We used a machine-learned model to estimate what the named method would give for every value below; these are not calculations or measurements. Some random noise has been added.

For the total cluster binding energy for the dopant-decorated vacancy InBe3V in germanium (remark: all defects neutral), the surrogate HSE06 value is 2.32 eV.
The binding energy (separated minus paired, all defects neutral) that surrogate HSE06 assigns to Cr at a site normally held by Ge adjacent to a single Cu atom replacing Ge in SiGe, ordered as zinc blende (the real alloy is random) is about 0.5 eV.
The surrogate HSE06 prediction for the defect-pair binding energy (all species neutral, positive for attraction) of the Re_Ge substitutional defect with Pt on the Ge sublattice as its nearest neighbour in Ge is 0.56 eV.
For the pair binding energy (energy of the isolated neutral defects minus that of the neutral pair) for B occupying one Si site paired with substitutional Sr on the Si site at nearest-neighbour distance in SiGe (F-43m), the surrogate HSE06 value is 0.60 eV.
Within the surrogate HSE06 approximation, the complex binding energy (sum of the two neutral formation energies minus that of the neutral pair) for a complex of substitutional La on the Mg site and one C atom in an interstitial position at nearest-neighbour separation in MgO takes the value about 4.69 eV.
The surrogate r2SCAN prediction for the relaxed film-substrate work of separation of TiN(001) deposited over 10.8 Cl atoms per square nanometre on TaN-ended Ta2N(11-21) (ε-Fe2N structure) (remark: not checked against measurements) is 0.30 J/m2.
For the Ru(0001)/SnO2(110) (rutile structure) interface after the addition of H at 0.80 monolayer coverage (remark: this method failed a lab check: a work of adhesion's change between two substrates), the relaxed work of separation (cost per unit area of detaching the film, with the impurity on the more favourable face) expected from surrogate r2SCAN+rVV10 is about 1.21 J/m².
For Ca at a site normally held by Si and the Mn_i defect on neighbouring sites in Si (remark: all defects neutral), surrogate HSE06 gives the binding energy as about 2.8 eV.
Going by surrogate r2SCAN, the relaxed separation work for a film of Ag(111) on RuO2(101) (rutile structure) with Cl impurities at 1.1e15 cm⁻² at the interface (remark: not checked against measurements) should be 0.7 J/m2.
